* Tl on 4H-SiC(0001): ML-r²SCAN with HSE06 band edges (remark: this method failed a lab check) ΦBn 1.14 eV
* a-Ti₀.₇₉Nb₀.₀₈H₀.₁₃ (2.211 g/cc): ML-r²SCAN+rVV10 (remark: a learned potential made the glass) Young's modulus 99 GPa